Q: What does ML-r2SCAN give for YSc2Fe2Ru4 [Fm-3m]?
A: The bulk modulus is 157 GPa.

Q: What does ML-r2SCAN give for Co10SnB3 [Fm-3m]?
A: The bulk modulus is 212 GPa.

Task: estimate the ML-r2SCAN result for ScTi5 [P-62m].
Answer: bulk modulus 100 GPa

Q: What does ML-r2SCAN give for Sr2Ru3O8 [C2/m, no. 12]?
A: The bulk modulus is 125 GPa.

Task: estimate the ML-r2SCAN result for CaIr2 [Fd-3m, no. 227].
Answer: bulk modulus 182 GPa

Task: estimate the ML-r2SCAN result for Ga16CuAu3 [Cmmm, no. 65].
Answer: bulk modulus 74 GPa

Task: estimate the ML-r2SCAN result for ScCd15 [P4/mmm, no. 123].
Answer: bulk modulus 58 GPa

Q: What does ML-r²SCAN+rVV10 give for Pb8Sn7MoTe16 [Cm]?
A: The bulk modulus is 37 GPa.

Q: What does ML-r2SCAN give for InGeSbO6 [P312]?
A: The bulk modulus is 190 GPa.

Task: estimate the ML-PBEsol result for ScZrB [P3m1, no. 156].
Answer: bulk modulus 96 GPa

Q: What does ML-r2SCAN give for AcScIrO6 [P312]?
A: The bulk modulus is 130 GPa.

Q: What does ML-r2SCAN give for MnAlGaN3 [P21]?
A: The bulk modulus is 183 GPa.